amorphous Ga0.6Pr0.4O0.91N0.39 on GaN | ML-r2SCAN with hybrid band edges (remark: a learned potential made the glass; this method failed a lab check; 4f levels left out) | conduction band offset of Ga$_{0.6}$Pr$_{0.4}$O$_{0.91}$N$_{0.39}$ with respect to GaN: 0.7 eV
a-Ti$_{0.8}$In$_{0.2}$O$_{1.9}$–GaN interface | ML-r2SCAN with hybrid band edges (remark: a learned potential made the glass; this method failed a lab check) | conduction band offset of Ti$_{0.8}$In$_{0.2}$O$_{1.9}$ with respect to GaN: 0.5 eV
a-BeO$_{0.61}$N$_{0.26}$–In$_2$AsP interface | ML-r2SCAN with hybrid band edges (remark: a learned potential made the glass; this method failed a lab check) | conduction band offset of Be$_1$O$_{0.61}$N$_{0.26}$ with respect to In$_2$AsP: 3.9 eV
a-Y$_{0.8}$Al$_{0.2}$O$_{1.5}$–Ge interface | ML-r2SCAN with hybrid band edges (remark: a learned potential made the glass; this method failed a lab check) | conduction band offset of Y$_{0.8}$Al$_{0.2}$O$_{1.5}$ with respect to Ge: 2.7 eV
amorphous Tm0.8Tb0.2O1.5 on In2AsP | ML-r2SCAN with hybrid band edges (remark: a learned potential made the glass; this method failed a lab check; 4f levels left out) | conduction band offset of Tm$_{0.8}$Tb$_{0.2}$O$_{1.5}$ with respect to In$_2$AsP: 2.7 eV
a-Al$_{0.5}$Zn$_{0.5}$O$_{0.76}$N$_{0.33}$–4H-SiC interface | ML-r2SCAN with hybrid band edges (remark: a learned potential made the glass; this method failed a lab check) | conduction band offset of Al$_{0.5}$Zn$_{0.5}$O$_{0.76}$N$_{0.33}$ with respect to 4H-SiC: -0.7 eV
a-AlBO$_3$–1L-WS$_2$ interface | ML-r2SCAN with hybrid band edges (remark: a learned potential made the glass; this method failed a lab check) | conduction band offset of AlBO$_3$ with respect to WS$_2$: 2.4 eV
a-La$_{0.6}$Sc$_{0.4}$O$_{1.09}$N$_{0.27}$–GaN interface | ML-r2SCAN with hybrid band edges (remark: a learned potential made the glass; this method failed a lab check) | conduction band offset of La$_{0.6}$Sc$_{0.4}$O$_{1.09}$N$_{0.27}$ with respect to GaN: 1.2 eV
a-Ti$_{0.8}$Sm$_{0.2}$O$_{1.38}$N$_{0.35}$–GaN interface | ML-r2SCAN with hybrid band edges (remark: a learned potential made the glass; this method failed a lab check; 4f levels left out) | conduction band offset of Ti$_{0.8}$Sm$_{0.2}$O$_{1.38}$N$_{0.35}$ with respect to GaN: 0.4 eV
a-CuO$_{0.61}$N$_{0.26}$–4H-SiC interface | ML-r2SCAN with hybrid band edges (remark: a learned potential made the glass; this method failed a lab check) | conduction band offset of Cu$_1$O$_{0.61}$N$_{0.26}$ with respect to 4H-SiC: -0.4 eV
a-Y$_2$O$_3$–In$_2$AsP interface | ML-r2SCAN with hybrid band edges (remark: a learned potential made the glass; this method failed a lab check) | conduction band offset of Y$_2$O$_3$ with respect to In$_2$AsP: 2.6 eV
amorphous Al0.6Mg0.4O1.3 on 4H-SiC | ML-r2SCAN with hybrid band edges (remark: a learned potential made the glass; this method failed a lab check) | conduction band offset of Al$_{0.6}$Mg$_{0.4}$O$_{1.3}$ with respect to 4H-SiC: 0.7 eV